Crystal & Space group & Theory & Remark & Minimum lattice thermal conductivity [W/(m K)] \\
\hline
Cr3Cu2Sn4Rh15 & I4/mmm & ML-DFT-r2SCAN & probably metallic, and in good metals electrons carry most of the heat & 1.02 \\
Cu2SbTe2 & R-3m & ML-DFT-r2SCAN & probably metallic, and in good metals electrons carry most of the heat & 0.423 \\
MnTi$_2$Mo & #71 & ML-DFT-r2SCAN & probably metallic, and in good metals electrons carry most of the heat & 1.02 \\
VMo4Ir5 & P4/mmm & ML-DFT-r2SCAN & probably metallic, and in good metals electrons carry most of the heat & 1.20 \\
BaCaCu$_{13}$Ag$_3$ & #191 & ML-DFT-r2SCAN & probably metallic, and in good metals electrons carry most of the heat & 0.768 \\
Sr2AuIrN2 & Pmmm & ML-DFT-r2SCAN & probably metallic, and in good metals electrons carry most of the heat & 0.683 \\
V$_4$InAgSe$_9$ & #14 & ML-r2SCAN+rVV10 & probably metallic, and in good metals electrons carry most of the heat & 0.544 \\
HfCdC$_2$ & #166 & ML-DFT-r2SCAN & probably metallic, and in good metals electrons carry most of the heat & 1.06 \\
InMoRuAl & #99 & ML-DFT-r2SCAN & probably metallic, and in good metals electrons carry most of the heat & 1.03 \\
V$_2$Pd$_4$Au$_3$ & #71 & ML-DFT-r2SCAN & probably metallic, and in good metals electrons carry most of the heat & 0.753 \\
PuGaAl4 & Cmcm & ML-DFT-r2SCAN & probably metallic, and in good metals electrons carry most of the heat & 0.809 \\
Ti4NiCu & P4/mmm & ML-DFT-r2SCAN & probably metallic, and in good metals electrons carry most of the heat & 1.15 \\
Y$_6$Ge$_5$Te & #63 & ML-DFT-r2SCAN & probably metallic, and in good metals electrons carry most of the heat & 0.691 \\
Mn$_2$Ga$_6$P & #35 & ML-DFT-r2SCAN & probably metallic, and in good metals electrons carry most of the heat & 0.88 \\
Y$_2$Mg$_4$Ti$_4$Ga$_3$Au & #166 & ML-DFT-r2SCAN & probably metallic, and in good metals electrons carry most of the heat & 0.86 \\
YPSe$_4$ & #2 & ML-r2SCAN+rVV10 & - & 0.367 \\
Ta2Zn12In3Co8B3Ir6 & Amm2 & ML-DFT-r2SCAN & probably metallic, and in good metals electrons carry most of the heat & 0.97 \\
Ti$_2$Ni$_3$CuAl$_2$ & #38 & ML-DFT-r2SCAN & probably metallic, and in good metals electrons carry most of the heat & 1.37 \\
Y3TiO6 & R-3 & ML-r2SCAN+U & - & 1.32 \\
Sm$_3$Si$_6$Ag$_5$ & #71 & ML-DFT-r2SCAN & probably metallic, and in good metals electrons carry most of the heat & 0.791 \\
CrRh6Ga & P4/mmm & ML-DFT-r2SCAN & probably metallic, and in good metals electrons carry most of the heat & 1.21 \\
LiCuZn$_2$F$_8$ & #65 & ML-r2SCAN+U & - & 1.30 \\
LaSnB$_{12}$ & #225 & ML-DFT-r2SCAN & probably metallic, and in good metals electrons carry most of the heat & 2.28 \\
Sr$_3$Zn$_5$Ga$_6$Ru & #189 & ML-DFT-r2SCAN & probably metallic, and in good metals electrons carry most of the heat & 0.654 \\
AcIn2S4 & Imma & ML-DFT-r2SCAN & probably metallic, and in good metals electrons carry most of the heat & 0.445 \\
Sr$_3$Ba$_3$SnS$_8$ & #166 & ML-r2SCAN+rVV10 & - & 0.559 \\
YO2Ge2 & P-3m1 & ML-DFT-r2SCAN & probably metallic, and in good metals electrons carry most of the heat & 0.95 \\
BiTaSe & C2/m & ML-DFT-r2SCAN & probably metallic, and in good metals electrons carry most of the heat & 0.431 \\
La$_3$Ir$_2$In$_4$ & #174 & ML-DFT-r2SCAN & probably metallic, and in good metals electrons carry most of the heat & 0.477 \\
CaYSc$_2$Ga$_2$Ag$_2$ & #1 & ML-DFT-r2SCAN & probably metallic, and in good metals electrons carry most of the heat & 0.657 \\
Ga$_4$NiZn & #123 & ML-DFT-r2SCAN & probably metallic, and in good metals electrons carry most of the heat & 0.787 \\
HfYSi & #139 & ML-DFT-r2SCAN & probably metallic, and in good metals electrons carry most of the heat & 0.698 \\